Compound  Space group  Functional  Estimated gap slope with log volume [eV]
triclinic Cs2LiSb2F14  #2  ML-r2SCAN meta-GGA  0.3